Estimates for ideal, clean interfaces

When Pnma PdSi(101) on I4/mcm Hf2Si(101) is calculated with ML-estimated r2SCAN+rVV10, the work of separation is 3.21 J/m².

We ran ML-estimated r2SCAN+rVV10 on Fm-3m Co2FeAl(110) on Ia-3 Pr2O3(110) (remark: this method failed a lab check: work of separation) and found that its work of separation is 1.73 J/m².

When a film of hexagonal TiSe(10-10) on rhombohedral SrNiF6(11-20) is calculated with ML-estimated r2SCAN+rVV10 (remark: this method failed a lab check: work of separation), the work of separation is 2.55 J/m².

We ran ML-estimated r2SCAN+rVV10 on a film of trigonal TiS2(0001) on wolframite-type ZnWO4(110) and found that its work of separation is 0.36 J/m².